Surrogate-model predictions

formula & space group & case & method & remark & result \\
\hline
4H-silicon carbide & - & tin at the carbon position adjacent to an interstitial iron atom (Sn$_{C}$–Fe$_{i}$) & ML-estimated HSE & shallow levels aren't counted & transition level above valence band (+2/+1) 0.79 eV \\
h-BN & P63/mmc & Na on B's site next to interstitial Fe & ML-estimated HSE & shallow levels aren't counted & transition level above valence band (0/-1) 2.45 eV \\
germanium (Ge) & - & interstitial chlorine atom adjacent to an interstitial copper atom (Cl$_{i}$–Cu$_{i}$) & ML-HSE & - & binding energy (positive if they attract) (between neutral defects) 0.49 eV \\
c-indium(III) oxide & - & tin at the indium position adjacent to strontium at the indium position (SnIn–SrIn) & ML-HSE & - & binding energy (positive if they attract) (Sn_In(+1) + Sr_In(-1) → Sn_In–Sr_In(0)) 0.47 eV \\
α-aluminum oxide & - & phosphorus at the oxygen position adjacent to scandium at the aluminum position (PO–ScAl) & ML-HSE & shallow levels aren't counted & transition level below conduction band (0/-1) 4.37 eV \\
beta-gallium(III) oxide & #12 & zinc at the gallium position adjacent to an interstitial cobalt atom (Zn$_{Ga}$–Co$_{i}$) & surrogate HSE & shallow levels aren't counted & transition level above valence band (+2/+1) 0.4 eV \\
ZrSiO4 & I41/amd & Mg on Si's site next to interstitial H & ML-predicted HSE & - & binding energy (positive if they attract) (between neutral defects) 5.52 eV \\
alpha-quartz silica & - & calcium at the silicon position adjacent to an oxygen antisite on the silicon site (CaSi–OSi) & estimated HSE & - & binding energy (positive if they attract) (between neutral defects) 3.1 eV \\
disilicon dinitride oxide (Si$_2$N$_2$O) & #36 & phosphorus at the nitrogen position adjacent to an interstitial nickel atom (P$_{N}$–Ni$_{i}$) & ML-predicted HSE & - & binding energy (positive if they attract) (P_N(0) + Ni_i(-2) → P_N–Ni_i(-2)) 1.05 eV \\
zinc-blende ZnS & #216 & cadmium at the zinc position adjacent to an interstitial nickel atom (Cd$_{Zn}$–Ni$_{i}$) & ML-estimated HSE & shallow levels aren't counted & transition level below conduction band (+1/0) 1.94 eV \\
magnesium oxide (MgO) & - & niobium at the magnesium position adjacent to an interstitial beryllium atom (Nb$_{Mg}$–Be$_{i}$) & ML-HSE & - & binding energy (positive if they attract) (Nb_Mg(0) + Be_i(0) → Nb_Mg–Be_i(0)) 1.02 eV \\
rhombohedral LAO & #167 & carbon at the oxygen position adjacent to zirconium at the lanthanum position (CO–ZrLa) & surrogate HSE & shallow levels aren't counted & transition level above valence band (+7/+5) 1.68 eV \\
C & Fd-3m & As on C's site next to interstitial Na & estimated HSE & - & binding energy (positive if they attract) (Fermi level at the valence band's top) -1.29 eV \\
wurtzite ZnO & P63mc & Li on Zn's site next to interstitial N & ML-estimated HSE & shallow levels aren't counted & transition level above valence band (0/-1) 1.88 eV \\
monoclinic zirconium dioxide & - & selenium at the oxygen position adjacent to tungsten at the zirconium position (SeO–WZr) & surrogate HSE & - & binding energy (positive if they attract) (between neutral defects) 0.49 eV \\
CdTe & F-43m & vanadium migration by the interstitial mechanism, zinc-blende, charge +1 & ML-r²SCAN & - & migration barrier 0.78 eV \\